Surrogate-model predictions

| crystal | space group | system | theory | complex binding energy (positive means attraction) for (Ga$_{\mathrm{Ge}}$–Co$_{\mathrm{i}}$)$^{×}$ from Ga$_{\mathrm{Ge}}$′ + Co$_{\mathrm{i}}^{•}$ [eV] |
|---|---|---|---|---|
| diamond-cubic Ge | Fd-3m | Ga on Ge's site next to interstitial Co | estimated HSE | 0.42 |